Estimates for ideal, clean interfaces

compound  theory  remark  work of separation [J/m²]
Ta2O5(100) on a Mg2Sn(111) substrate  estimated r²SCAN+rVV10  -  0.9
hexagonal Co(0001) on a cubic GeTe(111) substrate  estimated r²SCAN+rVV10  this method failed a lab check: work of separation  1.4
Pm-3m TmMg(100) on I4/mmm In(001)  estimated r²SCAN+rVV10  -  2.4
Sr2NI(0001) on a NaInS2(10-11) substrate  estimated r²SCAN+rVV10  -  0.3
TaO2(100) on a TiSi2(010) (Fddd) substrate  estimated r²SCAN+rVV10  -  1.7
Ba2NF(10-14) on a ZnAs2(100) substrate  estimated r²SCAN+rVV10  -  1
Ti6Ge5(011) on a KSmS2(10-14) substrate  estimated r²SCAN+rVV10  this method failed a lab check: work of separation  1.3
ZnAs(010) on a CaMoO4(001) substrate  estimated r²SCAN+rVV10  -  0.4
P4/mbm YB4(100) on Fm-3m Mg2Sn(111)  estimated r²SCAN+rVV10  this method failed a lab check: work of separation  1.6
Mg2SiO4(100) on a Tm2O2S(01-11) substrate  estimated r²SCAN+rVV10  -  1
CuPN2(100) on a BaTe3(100) substrate  estimated r²SCAN+rVV10  -  1.1
SrMoO4(001) (scheelite structure) with a CoAl(110) overlayer  estimated r²SCAN+rVV10  this method failed a lab check: a work of adhesion's change between two substrates  0.8
Y3Ge5(001) on a NbO(100) substrate  estimated r²SCAN+rVV10  -  3.8
MoN(10−10) (δ-MoN structure) with a RuAl(110) overlayer  estimated r²SCAN+rVV10  this method has passed no lab check, and failed one on pairs that react  3.3
BaSnO3(110) on a BiOBr(001) substrate  estimated r²SCAN+rVV10  -  0.4
P63/mmc V2AlC(0001) on Pm-3m YbPd(111)  estimated r²SCAN+rVV10  -  3.4
Na2Se(111) on a trigonal SiO2(10-10) substrate  estimated r²SCAN+rVV10  -  1.2
Li(110) on Al2O3(01−12) (corundum structure)  estimated r²SCAN+rVV10  this method failed a lab check: a work of adhesion's change between two substrates  1.2
TmAu(110) on an Ir2Si(100) substrate  estimated r²SCAN+rVV10  -  3.8
Pm-3m VTc(110) on R-3m TlBiS2(10-14)  estimated r²SCAN+rVV10  this method failed a lab check: work of separation  3
K3AuO(110) on a Rb2Te(111) substrate  estimated r²SCAN+rVV10  -  0.5
LaZn(100) on an Ag3Sn(001) substrate  estimated r²SCAN+rVV10  -  2.1
Al(110) on a LaTe(100) substrate  estimated r²SCAN+rVV10  -  1.1
Sr3GaN3(0001) on a Ca2AsI(0001) substrate  estimated r²SCAN+rVV10  -  0.3
ZrGe(110) on a Ta3B2(110) substrate  estimated r²SCAN+rVV10  -  3.6
BeO(10−10) (wurtzite structure) with a Sr(001) overlayer  estimated r²SCAN+rVV10  this method failed a lab check: a work of adhesion's change between two substrates  0.6
Mo3Si(100) on a LiCl(100) substrate  estimated r²SCAN+rVV10  this method failed a lab check: work of separation  0.6
ZnO(11-20) on a KMgH3(110) substrate  estimated r²SCAN+rVV10  -  1.3
bcc W(100) on a Pa(101) substrate  estimated r²SCAN+rVV10  -  5.6
LaMg3(110) on an AlP(110) substrate  estimated r²SCAN+rVV10  this method failed a lab check: work of separation  1.7
NiAs(10-11) on a Pb3O4(110) substrate  estimated r²SCAN+rVV10  this method failed a lab check: work of separation  1.3
YbPd(110) on a BeF2(10-10) substrate  estimated r²SCAN+rVV10  this method failed a lab check: work of separation  1.2